Estimates for ideal, clean interfaces

| Crystal | Method | Ideal work of separation [J/m2] |
|---|---|---|
| YF₃(010) on AgInSe₂(101) | ML-estimated r2SCAN+rVV10 | 0.4 |